A fitted model's guesses for real and hypothetical materials (not first-principles results).

formula; symmetry; method; shear modulus [GPa]
LaNdAl₂O₆; C2/m, No. 12; ML-r2SCAN; 112